These calculated values have been blurred a little, so none is exact.

In the approximate HSE description of a vacancy–silicon defect pair (v_Al–Si_Al) in aluminum nitride, the (−2/−1) defect level above the top of the valence band is about 2.19 eV.
In the approximate HSE description of a fluorine–tin defect pair (F_i–Sn_Hf) in baddeleyite-type hafnium oxide (remark: Sn_Hf–F_i can rearrange into a lower defect), the (−3/−1) defect level above the top of the valence band is 4.1 eV.
For a vacancy of Si next to interstitial Li in diamond cubic Si (Fd-3m) (remark: the atom fills the vacancy), we find the approximate r²SCAN (−2/−1) defect level above the top of the valence band to be 0.74 eV.
Within approximate r²SCAN, the (−2/−1) defect level above the top of the valence band for Ca on Zr's site next to Ca on Zr's site in monoclinic ZrO2 (P21/c) (remark: the host may rearrange around Ca_Zr–Ca_Zr(-1); the host may rearrange around Ca_Zr–Ca_Zr(-2)) comes to about 0.26 eV.
The (−2/−1) defect level above the top of the valence band obtained with approximate r²SCAN for Ge on Si's site next to interstitial O in α-quartz SiO2 (P3221) is 3.3 eV.
Using approximate r²SCAN, we find that the (−1/0) defect level above the top of the valence band for a fluorine–fluorine defect pair (F_O–F_O) in cubic yttrium oxide (Ia-3, #206) is about 4.63 eV.
Entry for S on N's site next to Sn on Ga's site in wurtzite GaN (P63mc): approximate HSE (+1/+2) defect level above the top of the valence band = 3.15 eV.
Method: approximate HSE; property: (0/+1) defect level above the top of the valence band; structure: an yttrium–germanium defect pair (Y_Zr–Ge_Zr) in baddeleyite (zirconia) (remark: the host may rearrange around Ge_Zr–Y_Zr(+1)); value: about 0.6 eV.
In the case of C on O's site next to Ca on Al's site in alpha-Al2O3 (R-3c) (remark: the host may rearrange around C_O–Ca_Al(+2)), the (+1/+2) defect level above the top of the valence band from approximate HSE is about 2.4 eV.
According to approximate HSE, the (+1/+2) defect level above the top of the valence band for an oxygen–hydrogen defect pair (O_i–H_i) in α-alumina equals 1.05 eV.
For antisite zinc on the gallium sublattice in IGZO (P2/m, #10, atomically ordered alloy), the (0/+1) defect level above the top of the valence band expected from approximate PBE0 is about 0.32 eV.
Approximate r²SCAN predicts the (0/+2) defect level above the top of the valence band for Si on In's site next to interstitial H in CuAu-I ordered InGaAs2 (P-4m2, an ordered alloy) to be about -0.41 eV.
